# Approximate values from a learned model for known or invented materials

We ran ML-r²SCAN+rVV10 on Nb3 S6 Ti1 [Pm] and found that its imaginary part of the dielectric constant due to interband transitions at 0.5 eV is 8.0.